a-Si0.39Y0.35Al0.26O1.69; ML-r2SCAN (remark: a learned potential made the glass); formation energy: -3.3 eV atom⁻¹
Zn5Fe2PtRh6 in I-4m2; ML-r2SCAN; shear modulus: 81 GPa
junction between Ge1−xSnx (x = 0.0625) and ZnxCd1−xSe (x = 0.8125) grown on InP(001); ML-HSE06 with spin–orbit coupling (remark: this method failed a lab check); conduction band step from Ge0.9375Sn0.0625 to Zn0.8125Cd0.1875Se: 0.3 eV
MgAl2O4(001) with a Sn(100) overlayer; ML-r2SCAN+rVV10 with HSE06 band edges; n-type Schottky barrier height: 3.4 eV
P-6m2 GaSe(0001) on a Fm-3m BaS(100) substrate; ML-r2SCAN+rVV10 (remark: this method failed a lab check); work of separation: 0.3 J m-2
MgCu2SiHgTe5 in #1; ML-r2SCAN+rVV10; average LTC at room temperature excluding isotope scattering, from r2SCAN Boltzmann transport calculations: 1.6 W/(m K)
Ca2MnVO6 in #2; ML-r2SCAN+U; incompressibility: 172 GPa
P-43m Cu3NbSe4(100) on F-43m GaSb(111)A; ML-r2SCAN+rVV10 with HSE06 band edges; valence band step from GaSb to Cu3NbSe4: -1.5 eV
V3Mg in #223, neutral vacancy on the vanadium sublattice (v_V), vanadium-rich environment; ML-r2SCAN; formation enthalpy: 2.0 eV
In0.5Al0.0625Ga0.4375As/Hg0.1875Cd0.125Mg0.6875Se on Ge(110); ML-HSE06 with spin–orbit coupling (remark: this method failed a lab check); valence band step from Hg0.1875Cd0.125Mg0.6875Se to In0.5Al0.0625Ga0.4375As: 1.2 eV
amorphous Si42Zr39Y19 oxynitride with 25% N; ML-r2SCAN+rVV10 (remark: a learned potential made the glass); formation energy: -2.9 eV atom⁻¹
junction between AlxGa1−xAs (x = 0.9375) and In0.4375Al0.5625As0.375P0.625 grown on InP(001); ML-HSE06 with spin–orbit coupling (remark: this method failed a lab check); conduction band step from Al0.9375Ga0.0625As to In0.4375Al0.5625As0.375P0.625: 0.1 eV
amorphous titanium zirconium oxynitride (Zr/(Ti+Zr) = 0.49, N/(N+O) = 0.27); ML-r2SCAN (remark: a learned potential made the glass); εs: 31
HfZnAl4 in #65; ML-r2SCAN; predicted band gap: 0.0 eV
CdMg4Se5 in R3m, La on Cd's site; ML-HSE06 (remark: further charges may be stable); (1+/0) CTL above the VBM: 2.7 eV
Mn4Ag6Bi2O9 in #164; ML-r2SCAN; formation energy from the elements: -1.1 eV atom⁻¹
a-Mg0.56Te0.28Al0.16O1.36; ML-r2SCAN (remark: a learned potential made the glass); formation energy: -2.5 eV atom⁻¹
junction between InxAl1−xP (x = 0.8125) and AlxGa1−xAs (x = 0.375) grown on GaAs(001); ML-HSE06 with spin–orbit coupling (remark: this method failed a lab check); conduction band step from In0.8125Al0.1875P to Al0.375Ga0.625As: 0.2 eV
LiSrBi in #11; ML-r2SCAN, quasi-harmonic to first order; αV/3 at room temperature (r2SCAN): 19 ppm/K
Cs2HBr in #166; ML-HSE06; predicted band gap: 4.1 eV
Se3Zn2Sn4 in #12; ML-r2SCAN; incompressibility: 37 GPa
Sr(111) on Pd2Si(10−11) (Fe2P structure); ML-r2SCAN+rVV10 (remark: this method failed a lab check); work of separation: 2.2 J m-2
RbPH2Br8 in P-1, Br vacancy; ML-HSE06 (remark: further charges may be stable); (0/1-) CTL above the VBM: 1.8 eV
amorphous Mg23N77 at 2.735 g/cm³; ML-r2SCAN+rVV10 (remark: a learned potential made the glass); formation energy: -0.2 eV atom⁻¹